Estimates from a network trained on simulations

Formula; Space group; Method; nc(589 nm)
Na2Tl2VCuS5; P21; ML-r2SCAN+rVV10 shifted to the HSE06 gap; 2.81
KBrF; #139; ML-r2SCAN+rVV10 shifted to the HSE06 gap; 2.24
PuMg₂NbIn₂O₉; #44; ML-r2SCAN shifted to the HSE06 gap; 2.14
CoAsO₄; #109; ML-r2SCAN+U shifted to the HSE06 gap; 2.40
CaY₂O₄; #62; ML-r2SCAN shifted to the HSE06 gap; 1.95
sodium telluride; #194; ML-r2SCAN+rVV10 shifted to the HSE06 gap; 2.43
Cs₂PoBr₆; #87; ML-r2SCAN shifted to the HSE06 gap + spin-orbit coupling; 2.45
La2AgCuO2S2; P-4m2; ML-r2SCAN shifted to the HSE06 gap; 2.56
V₂OF₃; #63; ML-r2SCAN+U shifted to the HSE06 gap; 2.36
Rb₂Ta₂V₄GeO₁₈; #2; ML-r2SCAN shifted to the HSE06 gap; 2.01
NpP2S6; P42/m; ML-r2SCAN+rVV10 shifted to the HSE06 gap; 2.74
Li₇F₅S; #4; ML-r2SCAN shifted to the HSE06 gap; 1.61
Ca₇Ti(BO₃)₆; #148; ML-r2SCAN shifted to the HSE06 gap; 1.78
TaH18C3S4N9O4; C2/c; ML-r2SCAN shifted to the HSE06 gap; 1.85
Cu₂Ni(NH₃)₂(CN)₆; #164; ML-r2SCAN+rVV10 shifted to the HSE06 gap; 1.76
Cs4MgSb2; R-3m; ML-r2SCAN+rVV10 shifted to the HSE06 gap; 3.38
Ti₃CdCo₂Ag₆F₂₄; #5; ML-r2SCAN shifted to the HSE06 gap; 1.71
Fr₂SiCu₃F₁₂; #166; ML-r2SCAN shifted to the HSE06 gap; 1.48
FeB₂P₃Br₆Cl₁₂; #163; ML-r2SCAN+U+rVV10 shifted to the HSE06 gap; 1.98
Li₂MgBr₄; #65; ML-r2SCAN shifted to the HSE06 gap; 1.85
GdHBrCl; #166; ML-r2SCAN+rVV10 shifted to the HSE06 gap; 1.98
Ca₂O(OBr)₂; #164; ML-r2SCAN+rVV10 shifted to the HSE06 gap; 1.75
MgAl₂SeO₈; #65; ML-r2SCAN+U shifted to the HSE06 gap; 1.98
Ag₂InF₅; #71; ML-r2SCAN shifted to the HSE06 gap; 1.64
Fe₂As₃PO₁₂; #12; ML-r2SCAN+U shifted to the HSE06 gap; 1.95
CsRb₂VPo₄; #121; ML-r2SCAN+rVV10 shifted to the HSE06 gap; 2.68
Y₂Ni₂O₅; #123; ML-r2SCAN+U shifted to the HSE06 gap; 2.27
Ba₂Lu₂Co₆Si₈O₂₇; #107; ML-r2SCAN shifted to the HSE06 gap; 1.78
Cs₂Tb₃Cd₅Ag₃I₂₄; #8; ML-r2SCAN+rVV10 shifted to the HSE06 gap; 2.19
Pd₂BeIn₂Se₆; #12; ML-r2SCAN shifted to the HSE06 gap; 3.99
Ba₈Al₂Te₇O₂₅; #9; ML-r2SCAN shifted to the HSE06 gap; 2.00